Surrogate-model predictions

{"formula": "P4/mmm BaNb4O6(001) on Fm-3m MgS(100)", "xc": "surrogate r²SCAN+rVV10", "remark": "this method failed a lab check: work of separation", "work of separation [J/m²]": 0.69}
{"formula": "Y(0001) coating on AlN(10−10)", "xc": "surrogate r²SCAN+rVV10", "remark": "this method failed its lab check", "work of separation [J/m²]": 2.65}
{"formula": "I4/mcm Mo2B(101) on Fd-3m TiW(100) [bcc (100)]", "xc": "surrogate r²SCAN+rVV10", "work of separation [J/m²]": 5.34}
{"formula": "NiAs-type RhTe(10-10)/tetragonal AlGaAs2(112) [zincblende (110)] stack", "xc": "surrogate r²SCAN+rVV10", "remark": "this method failed a lab check: work of separation", "work of separation [J/m²]": 1.1}
{"formula": "α-Ga(100)/orthorhombic La3TaO7(110) stack", "xc": "surrogate r²SCAN+rVV10", "remark": "this method failed a lab check: work of separation", "work of separation [J/m²]": 1.16}
{"formula": "D0a TaNi3(100)/α2-Ti3Al(0001) stack", "xc": "surrogate r²SCAN+rVV10", "work of separation [J/m²]": 4.63}
{"formula": "hexagonal Ru(0001)/tetragonal Cu2ZnGeSe4(101) stack", "xc": "surrogate r²SCAN+rVV10", "remark": "this method failed a lab check: work of separation", "work of separation [J/m²]": 2.7}
{"formula": "orthorhombic YGe3(001)/cubic Mg2Ge(111) stack", "xc": "surrogate r²SCAN+rVV10", "remark": "this method failed a lab check: work of separation", "work of separation [J/m²]": 1.11}
{"formula": "rhombohedral NaInSe2(10-11)/rhombohedral RbErS2(0001) stack", "xc": "surrogate r²SCAN+rVV10", "work of separation [J/m²]": 0.74}
{"formula": "Pm-3m NdHg(110) on Pnma LaCrO3(100)", "xc": "surrogate r²SCAN+rVV10", "remark": "this method failed a lab check: work of separation", "work of separation [J/m²]": 2.17}
{"formula": "L10 NbIr(100)/SnSe(010) [Cmcm] stack", "xc": "surrogate r²SCAN+rVV10", "remark": "this method failed a lab check: work of separation", "work of separation [J/m²]": 2.45}
{"formula": "Fm-3m Pt(111) on P6/mmm ThNi2(10-11)", "xc": "surrogate r²SCAN+rVV10", "work of separation [J/m²]": 4.21}
{"formula": "Pm-3m KZnF3(110) on F-43m GaP(110)", "xc": "surrogate r²SCAN+rVV10", "work of separation [J/m²]": 0.94}
{"formula": "C2/m Y2Si2O7(010) on R-3m CaCN2(01-12)", "xc": "surrogate r²SCAN+rVV10", "work of separation [J/m²]": 1.05}
{"formula": "Fm-3m PbTe(100) on I-42d CuPN2(101)", "xc": "surrogate r²SCAN+rVV10", "work of separation [J/m²]": 1.55}
{"formula": "Pnnm OsSb2(010) on C2/c BiVO4(11-1)", "xc": "surrogate r²SCAN+rVV10", "work of separation [J/m²]": 0.4}
{"formula": "Fm-3m ScSe(100) on I-4 ZnGa2Se4(100)", "xc": "surrogate r²SCAN+rVV10", "remark": "this method failed a lab check: work of separation", "work of separation [J/m²]": 0.76}
{"formula": "P-421c Pd4S(100) on Fd-3m MgIn2S4(100)", "xc": "surrogate r²SCAN+rVV10", "remark": "this method failed a lab check: work of separation", "work of separation [J/m²]": 1.86}
{"formula": "fcc Ni(111)/aragonite-type LaBO3(100) stack", "xc": "surrogate r²SCAN+rVV10", "remark": "this method failed a lab check: work of separation", "work of separation [J/m²]": 1.33}
{"formula": "P4/mmm FeNi(101) on P63mc GaN(11-20)", "xc": "surrogate r²SCAN+rVV10", "remark": "this method failed a lab check: work of separation", "work of separation [J/m²]": 2.41}
{"formula": "orthorhombic FeAl3Si2(001)/skutterudite IrAs3(100) stack", "xc": "surrogate r²SCAN+rVV10", "remark": "this method failed a lab check: work of separation", "work of separation [J/m²]": 2.34}
{"formula": "hexagonal BaAg5(11-21)/tetragonal Mo5Si3(101) stack", "xc": "surrogate r²SCAN+rVV10", "work of separation [J/m²]": 2.55}
{"formula": "cubic Ir(110)/hexagonal PdTe(10-10) stack", "xc": "surrogate r²SCAN+rVV10", "work of separation [J/m²]": 2.82}
{"formula": "I4/mmm Rb2CaH4(001) on P63mc CdS(11-20)", "xc": "surrogate r²SCAN+rVV10", "work of separation [J/m²]": 0.46}
{"formula": "cubic TmMg(110)/bcc Li(110) stack", "xc": "surrogate r²SCAN+rVV10", "work of separation [J/m²]": 1.47}
{"formula": "α-Ti2Se(110)/orthorhombic NbB(010) stack", "xc": "surrogate r²SCAN+rVV10", "work of separation [J/m²]": 4.64}
{"formula": "orthorhombic ZrPtGe(001)/cubic ZnSe(110) stack", "xc": "surrogate r²SCAN+rVV10", "remark": "this method failed a lab check: work of separation", "work of separation [J/m²]": 1.14}
{"formula": "hexagonal NbSi2(10-10)/cubic SrHg(100) stack", "xc": "surrogate r²SCAN+rVV10", "work of separation [J/m²]": 2.35}
{"formula": "Fm-3m CoSi2(110) on Pm-3m ZrRu(110)", "xc": "surrogate r²SCAN+rVV10", "work of separation [J/m²]": 4.06}
{"formula": "cubic LuPd(110)/tetragonal ScPO4(110) stack", "xc": "surrogate r²SCAN+rVV10", "remark": "this method failed a lab check: work of separation", "work of separation [J/m²]": 1.22}
{"formula": "bcc Nb(110)/tetragonal Co2B(110) stack", "xc": "surrogate r²SCAN+rVV10", "work of separation [J/m²]": 5.02}
{"formula": "P6/mmm SrAg5(10-10) on I4/mcm Pt3Ge(211)", "xc": "surrogate r²SCAN+rVV10", "work of separation [J/m²]": 2.68}